# Predictions of a model fitted to DFT for real and hypothetical materials (not first-principles results)

ML-DFT (r2SCAN) gives an amorphous SiO$_2$–HfO$_2$ dielectric stack incorporating a layer of Eu–Ge–O with cation fractions of 50% Eu and 50% Ge (remark: a learned potential made the glass; this method failed a lab check; the HfO2 is largely crystalline) a threshold shift of -0.279 V. ML-r2SCAN+U+rVV10 gives TlMoAs$_2$Cl$_8$ [P$\bar{1}$] a formation energy of -0.96 eV per atom. ML-r2SCAN+rVV10 with HSE06 band edges predicts that Mg vacancy in Ag2MgGeTe2Se2 [C2] (remark: further charges may be stable) has a transition level above valence band (0/-1) of 0.18 eV. ML-DFT (r2SCAN) predicts that Cs$_2$CaAs$_2$O$_6$ [R$\bar{3}$m] has a hole mass of 2.13 m_e.